Cs4TiTlAg2F11 in P-3m1, (10-10) surface by ML-DFT (r2SCAN) => surface energy 0.22 J/m^2
Ag2Ca2F7 (11-1) surface in C2/m by ML-DFT (r2SCAN) => surface energy 0.41 J/m^2
ZnCN2 in P3m1, (11-20) surface by ML-DFT (r2SCAN) => surface energy 0.53 J/m^2
BiCoS5Y (120) surface in Pmc2_1 by ML-r2SCAN+rVV10 => surface energy 0.66 J/m^2
SnWO4 (tin tungstate) in P2/c, (001) facet by ML-DFT (r2SCAN) => surface energy 0.24 J/m^2
Ir2Sn2Sr (001) surface in C2/m by ML-DFT (r2SCAN) => surface energy 0.92 J/m^2
GaPd (031) surface in Pnma by ML-DFT (r2SCAN) => surface energy 1.23 J/m^2
C23Co12P11Sn2 (21-30) surface in P3m1 by ML-DFT (r2SCAN) => surface energy 2.03 J/m^2